Machine-learning estimates, not calculations

Crystal	Symmetry	Case	Functional	Remark	Result
cubic Sc2O3	-	Zn on Sc's site next to interstitial Cl	surrogate HSE06	shallow levels aren't counted	ε(0/-1) − E_V 3.35 eV
monoclinic HfO2	-	nearest-neighbor pair of a beryllium atom at an interstitial site and substitutional nitrogen on the oxygen sublattice	ML-HSE06	shallow levels aren't counted	transition level for +7/+6 relative to the VBM 0.33 eV
Ga2O3	-	Cr_i, q = +1, β-phase	ML-predicted HSE06	-	kinetic barrier to long-range diffusion 0.35 eV
sapphire (Al2O3)	-	complex of As in place of one O atom and substitutional Ti on the Al sublattice	ML-estimated HSE06	-	charge-conserving binding energy for As_O(+4) + Ti_Al(+1) → As_O–Ti_Al(+5) -1.1 eV
orthorhombic Si2N2O	-	Nb on Si's site next to Ta on Si's site	ML-predicted HSE06	-	binding energy (positive if they attract) (Nb_Si(-1) + Ta_Si(0) → Nb_Si–Ta_Si(-1)) 0.92 eV
zinc-blende CdTe	-	Mo_Cd substitution next to phosphorus at a cadmium site	surrogate HSE06	-	binding energy (positive if they attract) (Fermi level at the conduction band's bottom) -0.03 eV
wurtzite ZnO	P63mc	Ga at a site normally held by Zn and substitutional Zr on the Zn site on neighbouring sites	ML-HSE06	-	association energy for Ga_Zn(+1) + Zr_Zn(+2) → Ga_Zn–Zr_Zn(+3) -0.87 eV
cubic BAs	-	B-site Hf complexed with an interstitial vanadium atom	ML-predicted hybrid DFT (HSE06)	-	pairing energy for (Hf_B–vanadiumᵢ)× formed from Hf_B• + vanadiumᵢ× + e⁻ (isolated defects minus complex) 0.64 eV
Si3N4	-	Se interstitial carrying total charge 0, β-phase	estimated r2SCAN	-	energy barrier for diffusion (excluding formation) 0.3 eV
wurtzite GaN	-	substitutional P on the N sublattice next to an extra, interstitial Cr atom	surrogate HSE06	-	binding energy (positive if they attract) (P_N(0) + Cr_i(0) → P_N–Cr_i(0)) 0.38 eV
bromellite (BeO)	-	substitutional S on the O site and F on the O sublattice on neighbouring sites	ML-HSE06	-	binding energy in the neutral charge state 0.58 eV
CaF2	Fm-3m	nearest-neighbour pair of the Ga-on-Ca substitution and one Ga atom in place of a host Ca atom	ML-predicted HSE06	-	binding energy with pair and constituents neutral 1.78 eV